Estimated by a model fitted to DFT

compound & space group & system & functional & result \\
\hline
ferroelectric orthorhombic HfO$_{2}$ & - & Na atom occupying a Hf lattice site paired with the F interstitial (Na$_{\mathrm{Hf}}$–F$_{\mathrm{i}}$) & ML-DFT-HSE06 & binding energy (energy released on pairing) for neutral defects 1.71 eV \\
4H-SiC & P63mc & interstitial Cr next to interstitial Na & ML-predicted DFT-HSE06 & binding energy (energy released on pairing) for (Cr$_{\mathrm{i}}$-Na$_{\mathrm{i}}$)$^{+2}$ from Cr$_{\mathrm{i}}^{+1}$ + Na$_{\mathrm{i}}^{+1}$ -0.12 eV \\
ZB InP & - & Zn atom occupying an In lattice site paired with the Ni interstitial (Zn$_{\mathrm{In}}$–Ni$_{\mathrm{i}}$) & estimated DFT-HSE06 & binding energy (energy released on pairing) for (Zn$_{\mathrm{In}}$-Ni$_{\mathrm{i}}$)$^{+1}$ from Zn$_{\mathrm{In}}^{-1}$ + Ni$_{\mathrm{i}}^{+2}$ 0.93 eV \\
beta-Ga2O3 & C2/m & As on Ga's site next to interstitial Be & ML-DFT-HSE06 & binding energy (energy released on pairing) for (As$_{\mathrm{Ga}}$-Be$_{\mathrm{i}}$)$^{+2}$ from As$_{\mathrm{Ga}}^{0}$ + Be$_{\mathrm{i}}^{+2}$ 0.45 eV \\
cubic BN & - & P atom occupying a B lattice site paired with a Sn atom occupying a B lattice site (P$_{\mathrm{B}}$–Sn$_{\mathrm{B}}$) & ML-estimated DFT-HSE06 & binding energy (energy released on pairing) for (P$_{\mathrm{B}}$-Sn$_{\mathrm{B}}$)$^{+1}$ from P$_{\mathrm{B}}^{0}$ + Sn$_{\mathrm{B}}^{+1}$ 0.65 eV \\
2H-AlN & - & As atom occupying a N lattice site paired with a Sb atom occupying an Al lattice site (As$_{\mathrm{N}}$–Sb$_{\mathrm{Al}}$) & ML-predicted DFT-HSE06 & binding energy (energy released on pairing) for (As$_{\mathrm{N}}$-Sb$_{\mathrm{Al}}$)$^{+2}$ from As$_{\mathrm{N}}^{0}$ + Sb$_{\mathrm{Al}}^{+2}$ 0.51 eV \\
baddeleyite (ZrO$_{2}$) & - & In atom occupying a Zr lattice site paired with a Ta atom occupying a Zr lattice site (In$_{\mathrm{Zr}}$–Ta$_{\mathrm{Zr}}$) & ML-DFT-HSE06 & binding energy (energy released on pairing) for n-type limit, E$_{F}$ = E$_{c}$ 0.06 eV \\
diamond cubic Si & Fd-3m & N on Si's site next to Pd on Si's site & ML-estimated DFT-HSE06 & binding energy (energy released on pairing) for (N$_{\mathrm{Si}}$-Pd$_{\mathrm{Si}}$)$^{-1}$ from N$_{\mathrm{Si}}^{0}$ + Pd$_{\mathrm{Si}}^{-1}$ 1.78 eV \\
α-quartz SiO$_{2}$ & - & Y atom occupying a Si lattice site paired with the vanadium interstitial & ML-estimated DFT-HSE06 & binding energy (energy released on pairing) for (Y$_{\mathrm{Si}}$-vanadium$_{\mathrm{i}}$)$^{+1}$ from Y$_{\mathrm{Si}}^{-1}$ + vanadium$_{\mathrm{i}}^{+2}$ 2.95 eV \\
θ-Al2O3 & C2/m & Sc on Al's site next to Ta on Al's site & ML-estimated DFT-HSE06 & binding energy (energy released on pairing) for (Sc$_{\mathrm{Al}}$-Ta$_{\mathrm{Al}}$)$^{+2}$ from Sc$_{\mathrm{Al}}^{0}$ + Ta$_{\mathrm{Al}}^{+2}$ 0.09 eV \\
α-GaN & - & B atom occupying a Ga lattice site paired with the vanadium interstitial & estimated DFT-HSE06 & binding energy (energy released on pairing) for (B$_{\mathrm{Ga}}$-vanadium$_{\mathrm{i}}$)$^{0}$ from B$_{\mathrm{Ga}}^{0}$ + vanadium$_{\mathrm{i}}^{0}$ 1.29 eV \\
diamond (C) & - & Sn on a lattice site paired with the F interstitial (Sn$_{\mathrm{C}}$–F$_{\mathrm{i}}$) & ML-DFT-HSE06 & binding energy (energy released on pairing) for (Sn$_{\mathrm{C}}$-F$_{\mathrm{i}}$)$^{0}$ from Sn$_{\mathrm{C}}^{0}$ + F$_{\mathrm{i}}^{-1}$ + h⁺ 1.04 eV \\